Slide 4: Cd0.91Mg0.09Te (F-43m, #216) at a glance
ML-estimated Vickers hardness H_V: 0.51 GPa